Surrogate-model predictions

formula	symmetry	case	method	remark	result
Ge	Fd-3m, no. 227	interstitial Cr (Cr_i) diffusion, diamond-cubic, q = +3	ML-r²SCAN	-	migration barrier 0.92 eV
rutile SnO2	-	substitutional Sb on the Sn site complexed with the Mn interstitial	estimated HSE	shallow levels aren't counted	(2+/+) double donor level above the valence band 2.3 eV